Machine-learning estimates, not calculations

N_i diffusion in fluorite-type CaF2 (neutral) was studied in ML-estimated r2SCAN, where its migration barrier equals 0.65 eV.
Ga_i diffusion in zinc-blende ZnSe (+1 charge state) was studied in ML-HSE06, where its migration barrier equals 0.98 eV.
Vacancy-mediated titanium diffusion on the boron sublattice in zinc-blende BAs (neutral) was studied in ML-estimated HSE06, where its migration barrier equals 4.07 eV.
Within ML-estimated r2SCAN, vacancy-mediated molybdenum diffusion on the zinc sublattice in zinc-blende ZnTe (+2 charge state) is found to have a migration barrier of 1.72 eV.